Surrogate-model predictions

crystal	functional	remark	work of separation [J/m²]
WC-terminated W2C (110) with a Zn (0001) overlayer	ML-predicted r2SCAN+rVV10	this method has passed no lab check, and failed one on pairs that react	2.68
FeSi-type PdGa (100) covered by 3C-Ag (111)	ML-predicted r2SCAN+rVV10	-	2.04
Pm-3n Nb3Sn(110) on P63/mmc Ti3AlC2(0001)	ML-predicted r2SCAN+rVV10	-	4
trigonal CaMg2N2 (0001) covered by monoclinic MoO2 (010)	ML-predicted r2SCAN+rVV10	this method failed a lab check: work of separation	1.38